{"compound": "Ba2ZnSb2 (010) [Ibam]/GaAs (111)A [F-43m] stack, fit 2", "method": "ML-r2SCAN+rVV10 with HSE06 band edges", "ΔEv (film relative to the substrate) [eV]": 0.2}
{"compound": "rhombohedral Fe6WO12", "space_group": "R-3, No. 148", "method": "ML-r2SCAN+rVV10", "bulk modulus B [GPa]": 200}
{"compound": "cubic ZnF2", "space_group": "Fm-3m, No. 225", "system": "at 300 K", "method": "ML-DFT (r2SCAN)", "κL (isotopically pure) [W m⁻¹ K⁻¹]": 6}
{"compound": "monoclinic Sc7Al7Ni12Pt2", "space_group": "P2/c, No. 13", "method": "ML-DFT (r2SCAN)", "elastic shear modulus [GPa]": 58}
{"compound": "amorphous Si61B39 at 2.267 g/cm³", "method": "ML-r2SCAN+rVV10", "remark": "a learned potential made the glass", "E_form [eV per atom]": 0.3}
{"compound": "tetragonal La2NiAuN", "space_group": "P4/mmm, No. 123", "system": "neutral gold-site vacancy, Au-rich", "method": "ML-DFT (r2SCAN)", "E_f [eV]": 1.5}
{"compound": "BiVO4 (010) [Pbcn]/Si (100) [Fd-3m] interface", "method": "ML-r2SCAN+rVV10", "remark": "this method failed a lab check", "interface separation energy [J/m²]": 1.6}
{"compound": "triclinic Cd2SnSiSb4", "space_group": "P-1, No. 2", "system": "gold atom occupying a silicon lattice site", "method": "ML-r2SCAN+rVV10 with HSE06 band edges", "remark": "further charges may be stable", "(0/−) thermodynamic transition level above the valence band edge [eV]": 0.1}
{"compound": "Ti2AlC (0001) [P6_3/mmc]/KErS2 (10-14) [R-3m]", "method": "ML-r2SCAN+rVV10 with HSE06 band edges", "remark": "this method failed a lab check; 4f levels left out", "Schottky barrier height for electrons [eV]": 0.2}
{"compound": "orthorhombic CuMnTiSe4", "space_group": "Imma, No. 74", "method": "ML-DFT (r2SCAN)", "elastic shear modulus [GPa]": 26}
{"compound": "rhombohedral PbSnO3", "space_group": "R-3, No. 148", "method": "ML-DFT (r2SCAN)", "bulk modulus B [GPa]": 32}
{"compound": "tetragonal Cs3TaPd2Se2", "space_group": "I4/mmm, No. 139", "method": "ML-r2SCAN+rVV10", "isotopically pure average lattice thermal conductivity at 300 K (r2SCAN, BTE) [W m⁻¹ K⁻¹]": 0.6}
{"compound": "film of MoN on 4H-SiC (000-1)", "method": "ML-r2SCAN with HSE06 band edges", "remark": "this method failed a lab check", "Schottky barrier height for electrons [eV]": 1.6}
{"compound": "Ba4IrPd", "space_group": "C2/c", "method": "ML-DFT-PBEsol", "elastic shear modulus [GPa]": 8}
{"compound": "In4Ga8Sb9P3", "space_group": "P31m", "system": "(11-22) surface", "method": "ML-r2SCAN+rVV10", "surface energy [J/m²]": 0.7}
{"compound": "monoclinic BRhO3", "space_group": "C2/m, No. 12", "method": "ML-DFT (r2SCAN)", "r2SCAN-calculated ε_inf": 6.3}